Properties predicted by machine learning for possibly hypothetical materials (not simulated directly):

formula & symmetry & case & theory & remark & result \\
\hline
Au(111) on YTaO4(010) (M′-fergusonite structure) & - & - & ML-r2SCAN+rVV10 with HSE06 band edges & - & n-type SBH 1.9 eV \\
Bi2TeO6 & P21/c & - & ML-DFT-r2SCAN & - & ε$_{∞}$ 4.1 \\
monolayer Sb2Te3 on IrTe2 & - & - & ML-r2SCAN+rVV10 & - & energy per unit area to separate the interface into unrelaxed slabs 0.3 J/m2 \\
orthorhombic Mg2 S3 Zn1 & #36 & - & ML-DD-RSH-CAM with spin-orbit coupling & - & predicted band-gap energy 5.2 eV \\
orthorhombic ordered In$_{0.5}$Al$_{0.5}$N & #26 & hydrogen interstitial ($\mathrm{H_{i}}$) & an ML model of the study of a defect (r2SCAN, against HSE06's band edges) & further charges may be stable & energy of formation of the defect with the Fermi energy at the gap centre, in the growth limit that favours it 0.8 eV \\
a-SiO$_{2}$/a-HfO$_{2}$ interface with Mg–V oxide interlayer (cation ratio 50:50, total cation dose 3.6×10¹⁴ cm⁻²) & - & - & ML-DFT-r2SCAN & a learned potential made the glass; this method failed a lab check; the HfO2 is largely crystalline & threshold voltage shift -0.20 V \\
rhombohedral Ir2 Ta3 V3 & #155 & - & ML-DFT-r2SCAN & - & modulus of elasticity in shear 129 GPa \\
tetragonal Cd4 N6 Sc5 Ti7 & #95 & - & ML-DFT-r2SCAN & - & predicted band-gap energy 0.0 eV \\